Estimated by a model fitted to DFT

formula	case	functional	neutral binding energy [eV]
monoclinic HfO2	Sn_Hf-Na_i pair	ML-HSE06	1.19